Predictions of a model fitted to DFT (not calculations)

Co5Ta9O30 in C2 was studied in ML-r²SCANh, where its high-frequency dielectric constant ε_∞ equals 5.7.

Zr_La in PtZnLa₂O₆ in P2₁/c was studied in ML-r²SCAN with HSE06 band edges (remark: further charges may be stable), where its E(1+/0) - E_VBM equals 2.4 eV.

Diffusion of interstitial selenium in GaInSe₅ in Cc (path: the easiest) was studied in ML-r²SCAN on a learned potential's paths, where its migration energy ΔE_m equals 0.5 eV.

VN(100) [Fm3̄m] on a LaAlO₃(110) [Pm3̄m] substrate was studied in ML-r²SCAN+rVV10 with HSE06 band edges (remark: this method failed a lab check), where its electron injection barrier equals 0.8 eV.

Within ML-r²SCAN+rVV10, Ge₀.₈Ta₀.₁₂Si₀.₀₈O₂.₀₆ glass (remark: a learned potential made the glass) is found to have a ρ of 4.0 g/cm³.

amorphous Hf46Al43Zr11 oxide was studied in ML-r²SCAN+rVV10 (remark: a learned potential made the glass), where its ρ equals 6.8 g/cm³.

The (112̄1) surface of Pt₂YbB in P6₂22 was studied in ML-r2SCAN meta-GGA, where its WF equals 4.1 eV.

YSF(101̄0) [P6₃/mmc] deposited on TbNiSb(110) [F4̄3m], coincidence cell 3 was studied in ML-r²SCAN+rVV10 (remark: this method failed a lab check), where its ideal work of separation (W_sep) equals 1.0 J/m^2.

Within ML-r2SCAN meta-GGA, Sn₃CoSc₂ in Cm is found to have an estimated energy gap of 0.0 eV.

Within ML-r2SCAN meta-GGA, the (110) surface of NaMn4Se8 in F-43m is found to have a WF of 5.3 eV.

Within ML-HSE06 hybrid DFT, LiNiIrF6 in P42nm is found to have an estimated energy gap of 4.1 eV.

Within ML-HSE06 + SOC, In0.5Ga0.5P/In0.9375Al0.0625As0.375P0.625 on GaAs(110) (remark: this method failed a lab check) is found to have a band offset CBM(second layer) − CBM(first layer) of -0.4 eV.

The (001) surface of double perovskite TaInCa₂O₆ was studied in ML-r2SCAN meta-GGA, where its ionization potential equals 5.3 eV.

CdTi₁₂Ca₃O₂₈ in I4̄2m was studied in ML-r2SCAN meta-GGA, where its average linear thermal expansivity at T = 300 K equals 7 ppm/°C.

Within ML-r²SCAN+U, Ni and V on each other's sites in NiVO3 in Cmcm (charge: 0) is found to have a site-exchange energy for two neighboring atoms of 2.4 eV.

S₄₀Se₂₅Zn₃₅ glass was studied in ML-r²SCAN with HSE06's shift (remark: a learned potential made the glass; this method failed a lab check), where its estimated band gap energy by the Tauc method equals 2.3 eV.

Zr₈Si₄C₁₀N₅ in I4 was studied in ML-r2SCAN meta-GGA, where its E_form equals -0.9 eV atom⁻¹.

Fe₃Al₄MnHf₄ in P3m1 was studied in ML-r2SCAN meta-GGA, where its incompressibility equals 122 GPa.

CdInSbTe in R3m was studied in ML-r²SCAN+rVV10, where its direction-averaged phonon thermal conductivity of the isotopically pure crystal at 300 K from the Boltzmann transport equation with r2SCAN equals 6 W/(m·K).

S₇Se₈₀Si₁₃ glass was studied in ML-r²SCAN with HSE06's shift (remark: a learned potential made the glass; this method failed a lab check), where its estimated band gap energy by the Tauc method equals 1.6 eV.

Mn_Zn in Sn₂ZnMgAs₄ in I4̄ was studied in ML-HSE06 hybrid DFT (remark: further charges may be stable), where its E(1+/0) - E_VBM equals 0.0 eV.

the Al₀.₅₆₂₅In₀.₄₃₇₅As/In₀.₅₆₂₅Al₀.₄₃₇₅As₀.₆₂₅P₀.₃₇₅ heterojunction, coherently strained to (001)-oriented InAs was studied in ML-HSE06 + SOC (remark: this method failed a lab check), where its band offset CBM(second layer) − CBM(first layer) equals 0.0 eV.

The (010) surface of Ca₃GeSe₂ in Cmcm was studied in ML-r2SCAN meta-GGA, where its WF equals 2.2 eV.

the SrF₂(110)/Pt(111) interface was studied in ML-r²SCAN+rVV10 with HSE06 band edges, where its electron injection barrier equals 5.3 eV.

Within ML-r2SCAN meta-GGA, KNbS3 in P-1 is found to have an average electron effective mass of 1.4 m0.

Within ML-r2SCAN meta-GGA, L12 PtCo₃ is found to have a shear modulus μ of 100 GPa.

Within ML-r2SCAN meta-GGA, Na on top of InAs(100) is found to have an interfacial energy of -0.9 J/m^2.

Within ML-r²SCAN+rVV10 with HSE06 band edges, TaAs₂(201̄) [C2/m] on a BeS(111)B [F4̄3m] substrate (remark: this method failed a lab check) is found to have an electron injection barrier of 2.4 eV.

Within ML-r²SCAN+rVV10, Y2ReBrClF4 in Cmcm is found to have an estimated energy gap of 0.6 eV.

The (010) surface of SnPb₃O₈ in P2 was studied in ML-r²SCAN+rVV10, where its surface energy equals 1.2 J/m^2.

Within ML-HSE06 hybrid DFT, TaSbO5 in P21/c is found to have a high-frequency dielectric constant ε_∞ of 4.2.

Neutral v_O in strontium aluminum tantalate in P2₁/c (O-rich) was studied in ML-r2SCAN meta-GGA, where its defect formation energy equals 7.0 eV.